Values estimated by a neural network for materials that may not exist (not calculations)

With ML-r²SCAN+U+rVV10 and HSE06, we obtain for FeCs4O3 (space group P-1) a static ε_r of 10.8.
With ML-r²SCAN, we obtain for Bi5CuSc6 (110) (space group C2/m) a work function φ of 4.10 eV.
Calculations on melt-quenched amorphous Ga0.54Sn0.4Zn0.06O1.67 with ML-r²SCAN+rVV10 (remark: a learned potential made the glass) yield a gravimetric density of 5.95 g cm⁻³.
Calculations on Zn and W on each other's sites in WZn2O6 (space group P42/mnm) (charge: 0) with ML-r²SCAN+U yield a formation energy of a close antisite pair of 1.51 eV.